Machine-learning estimates for real and hypothetical materials.

[ML-r2SCAN+rVV10] CuFe2GeC2O4F12 (No. 2): hole effective mass m_p* = 21.1 m_0
[ML-HSE06+SOC] interface of indium phosphide with In0.875Ga0.125As0.1875P0.8125, strained to InP (110) (remark: this method failed a lab check): electron barrier from the first layer into the second layer = -0.08 eV
[ML-r2SCAN+rVV10 with HSE06 band edges] monolayer BiOCl on ZrSiSe (remark: this method failed a lab check): electron Schottky barrier = 0.22 eV
[ML-r2SCAN+rVV10 with HSE06 band edges] cobalt aluminide (110) [Pm-3m] on a Sr3Sn2O7(100) [Cmcm] substrate (remark: this method failed a lab check): electron Schottky barrier = 0.36 eV
[ML-r2SCAN+U] V2TeO6 (No. 136), one vanadium and one tellurium atom with their lattice sites swapped, charge: 0: E_f (close antisite pair) = 1.12 eV
[ML-r²SCAN] La2Sc6Nb3ReSn (R-3): formation energy from the elements = -0.10 eV per atom
[ML-r²SCAN] Sm4Ge3S12 (R3c): compression modulus = 61 GPa
[ML-r²SCAN] Ba6NiPd2 (No. 12): electron-phonon resistivity at 300 K = 44.9 μΩ·cm